ML estimates:

Calculations on MgAl2C2 (Cmce) with ML-r2SCAN yield a F_vib including zero-point energy at 200 K of 76.7 meV atom⁻¹.